Surrogate-model predictions

rhombohedral PdCoO2(01-15) grown on hexagonal Ti3AlC2(0001) by estimated r2SCAN+rVV10 -> ideal work of separation (W_sep) 5.08 J/m2
rhombohedral ZrCl2(0001) grown on monoclinic ZnWO4(110) by estimated r2SCAN+rVV10 -> ideal work of separation (W_sep) 0.33 J/m2
hexagonal PbI2(0001) grown on monoclinic VS4(11-1) by estimated r2SCAN+rVV10 -> ideal work of separation (W_sep) 0.23 J/m2
hexagonal GaS(0001) grown on cubic CaTe(100) by estimated r2SCAN+rVV10 -> ideal work of separation (W_sep) 0.23 J/m2
monoclinic TaSe3(001) grown on cubic GaSb(110) by estimated r2SCAN+rVV10 (remark: this method failed a lab check: work of separation) -> ideal work of separation (W_sep) 0.41 J/m2
P-3m1 Ti2O(0001) on Pm-3m LuMg(111) by estimated r2SCAN+rVV10 -> ideal work of separation (W_sep) 3.25 J/m2
tetragonal InGaAs2(001) [zincblende (100)] grown on monoclinic Ba2ZnO3(001) by estimated r2SCAN+rVV10 -> ideal work of separation (W_sep) 1.23 J/m2
monoclinic Ni3Sn4(20-1) grown on tetragonal BaTe2(112) by estimated r2SCAN+rVV10 (remark: this method failed a lab check: work of separation) -> ideal work of separation (W_sep) 1.01 J/m2